Estimated by a model fitted to DFT

estimated HSE06 predicts that the Al_Ga-As_Ga pair in β-Ga2O3 has a binding energy for E_F pinned at mid-gap of 0.01 eV.

ML-HSE06 predicts that the 0 state of vacancy-assisted Se on O sites (with V_O) in quartz-type GeO2 has a diffusion barrier of 3.78 eV.